Estimates, from a fitted model

For each compound: ML-estimated Debye temperature Θ_D [K]; ML-estimated heat of formation [eV/atom]
Au0.4Pd0.6Te2: 187, -0.21
Sr0.75Ca0.25AgAs: 233, -0.82
Pa-3 Ni0.59Co0.41S2: 434, -0.46
Ag1 Ni4 Sr1: 322, -0.09
Mg1 O2 Pd2 Se2 Sr2: 254, -1.85
Lu0.2Ga19.8Mo4Se: 287, -0.21
Sr0.05La0.95Si2Ni: 441, -0.79
Sm2Zr1.94Ru0.06O7: 508, -3.77
As6 Cd4 Pd7: 206, -0.38
B2 Ir5 Si1 (I4/mcm): 308, -0.32
O1 Se1 Ta2: 257, -1.24
Bi13 In3 Rh4: 147, -0.16
B1 La1 N1: 429, -1.29
HfFe4I8: 130, -0.56
Ca1 Ga1 Ni1: 302, -0.43
La5CuSn3: 192, -0.73
Pr0.98Sb0.81Te1.11S0.1: 221, -1.36
P6/mmm Ti0.7Co0.3B1.97: 1032, -0.84
P-62m TmTiP: 341, -1.20
As3 Au1 Rh1: 263, -0.27
Tl2Te2As2N4O17: 231, -0.71
Os2 Tb1 Zn20 (Fd-3m): 313, -0.15
B2 F2 O1 Sr2 Ti2: 425, -2.42
LuRhCu4: 299, -0.31